These calculated values have been blurred a little, so none is exact

approximate HSE06 run on A-type La2O3, Hf on the La sublattice and a single La vacancy on neighbouring sites (remark: Hf_La–v_La(-4) may not be converged) finished: energy gain upon Hf_La(-1) + v_La(-3) → Hf_La–v_La(-4) = 0.22 eV
approximate HSE06 run on α-Al2O3 (R-3c), nearest-neighbour pair of the Zn_Al substitutional defect and a single Hf atom replacing Al finished: pair binding energy at total charge 0 = 0.57 eV
approximate HSE06 run on monoclinic HfO2, yttrium substituting for hafnium beside lutetium at a hafnium site finished: binding energy (positive if they attract) (between neutral defects) = 1.29 eV
approximate HSE06 run on cubic ZnS, chlorine at a sulfur site paired with substitutional sodium on the zinc sublattice finished: neutral binding energy = 4.23 eV